SrMoO4(001) (I41/a) with an In4Se3(100) (Pnnm) overlayer by ML-r2SCAN+rVV10 with HSE06 band edges → valence band offset Ev(In4Se3) − Ev(SrMoO4) 3.83 eV
BaCu2Se2(001) (Pnma) with a CdAs2(100) (I4122) overlayer by ML-r2SCAN+rVV10 with HSE06 band edges → valence band offset Ev(CdAs2) − Ev(BaCu2Se2) -0.12 eV
ZrO2(11-1) (P21/c) with a BiPO4(10-10) (P3121) overlayer by ML-r2SCAN+rVV10 with HSE06 band edges → valence band offset Ev(BiPO4) − Ev(ZrO2) -0.76 eV
HfSiO4(100) (I41/amd) with a MgS(100) (Fm-3m) overlayer by ML-r2SCAN+rVV10 with HSE06 band edges → valence band offset Ev(MgS) − Ev(HfSiO4) 2.84 eV